Machine-learning estimates, not calculations

With ML-r2SCAN+rVV10, we obtain for tetragonal Cr₅B₃(001) on cubic PtSn₂(111) a work of separation of 2.9 J/m².

Calculations on B2 HoRh(110) on hexagonal NbB₂(112̄0) with ML-r2SCAN+rVV10 yield a work of separation of 3.5 J/m².

With ML-r2SCAN+rVV10, we obtain for cubic LaRh₂(111) on C15 ScNi₂(110) a work of separation of 3.3 J/m².

With ML-r2SCAN+rVV10, we obtain for rhombohedral BiAlO₃(112̄0) on cubic LuNiSb(110) a work of separation of 2 J/m².

With ML-r2SCAN+rVV10, we obtain for cubic Ba₃SnO(110) on cubic ZnSe(110) (remark: this method failed a lab check: work of separation) a work of separation of 1 J/m².

With ML-r2SCAN+rVV10, we obtain for B-terminated NbB₂(0001) (aluminium diboride type) with a Zr(0001) overlayer (remark: this method has passed no lab check, and failed one on pairs that react) a work of separation of 7.1 J/m².

With ML-r2SCAN+rVV10, we obtain for tetragonal WSi₂(001) on rutile RuO₂(101) a work of separation of 3.3 J/m².

With ML-r2SCAN+rVV10, we obtain for SrVO₃(110) (cubic perovskite type) with a Pd(111) overlayer (remark: this method has passed no lab check, and failed one on pairs that react) a work of separation of 1.3 J/m².

With ML-r2SCAN+rVV10, we obtain for CsCl-type PrCd(110) on monoclinic Pt₃Si(101̄) a work of separation of 3.4 J/m².

With ML-r2SCAN+rVV10, we obtain for cubic Pd₃Sn(100) on cubic Ir₃Ge₇(100) a work of separation of 3.3 J/m².

With ML-r2SCAN+rVV10, we obtain for trigonal SnS₂(0001) on rhombohedral KSmS₂(101̄1) a work of separation of 0.2 J/m².

Calculations on cubic ZrIr₃(111) on hexagonal BaNiO₃(101̄0) with ML-r2SCAN+rVV10 (remark: this method failed a lab check: work of separation) yield a work of separation of 1.7 J/m².

With ML-r2SCAN+rVV10, we obtain for Fd-3m NdPt2(100) on Fd-3m ZrW2(110) a work of separation of 4.5 J/m².

Calculations on tetragonal Mo₃B₂(201) on CsCl-type SmRh(110) with ML-r2SCAN+rVV10 yield a work of separation of 3.6 J/m².

Calculations on cubic CoSi(110) on fcc Au(111) with ML-r2SCAN+rVV10 yield a work of separation of 2.5 J/m².

With ML-r2SCAN+rVV10, we obtain for MAX-phase Ti₂AlN(0001) on half-Heusler ThNiSn(110) (remark: this method failed a lab check: work of separation) a work of separation of 3.1 J/m².

With ML-r2SCAN+rVV10, we obtain for tetragonal YB₄(001) on cubic MgS(100) (remark: this method failed a lab check: work of separation) a work of separation of 1.4 J/m².

Calculations on tetragonal K₂PdCl₄(100) on orthorhombic TlAgTe(100) with ML-r2SCAN+rVV10 yield a work of separation of 0.4 J/m².

With ML-r2SCAN+rVV10, we obtain for cubic Ta₃Al₂C(100) on ferroelectric orthorhombic ZrO₂(100) (remark: this method failed a lab check: work of separation) a work of separation of 2.4 J/m².

Calculations on orthorhombic Ir₂Si(100) on orthorhombic TiSi(110) with ML-r2SCAN+rVV10 yield a work of separation of 4.9 J/m².

Calculations on α-V₂C(111) on CaCu5-type ThIr₅(112̄1) with ML-r2SCAN+rVV10 yield a work of separation of 5 J/m².

Calculations on R-3m BaTiF6(11-20) on Pm-3m CsCl(110) with ML-r2SCAN+rVV10 yield a work of separation of 0.2 J/m².

With ML-r2SCAN+rVV10, we obtain for PbWO₄(001) (scheelite type) with a Ga(010) overlayer (remark: this method failed a lab check: a work of adhesion's change between two substrates) a work of separation of 0.5 J/m².

Calculations on fcc Rh(110) on bcc Ra(110) with ML-r2SCAN+rVV10 yield a work of separation of 2.7 J/m².

With ML-r2SCAN+rVV10, we obtain for tetragonal MoSi₂(101) on monoclinic HfS₃(001) (remark: this method failed a lab check: work of separation) a work of separation of 0.8 J/m².

With ML-r2SCAN+rVV10, we obtain for monoclinic CoGe(100) on rhombohedral CaPtF₆(011̄2) (remark: this method failed a lab check: work of separation) a work of separation of 0.8 J/m².

With ML-r2SCAN+rVV10, we obtain for rhombohedral HgIn(112̄0) on cubic BP(100) (remark: this method failed a lab check: work of separation) a work of separation of 1.7 J/m².

Calculations on monoclinic Gd₃BiO₃(100) on orthorhombic SrBi₂Ta₂O₉(100) with ML-r2SCAN+rVV10 yield a work of separation of 1.8 J/m².

Calculations on orthorhombic CaZrO₃(010) on tetragonal ZrO₂(001) with ML-r2SCAN+rVV10 yield a work of separation of 1.8 J/m².

With ML-r2SCAN+rVV10, we obtain for Sr-terminated SrZrO₃(010) (orthorhombic perovskite type) with a Cu₃Au(111) overlayer (remark: this method failed a lab check: a work of adhesion's change between two substrates) a work of separation of 1 J/m².

Calculations on Cmmm Ta5B6(010) on Pnma Ca3SiO(001) with ML-r2SCAN+rVV10 (remark: this method failed a lab check: work of separation) yield a work of separation of 1.8 J/m².

Calculations on hexagonal Co(0001) on tetragonal TiAl(101) with ML-r2SCAN+rVV10 yield a work of separation of 4.4 J/m².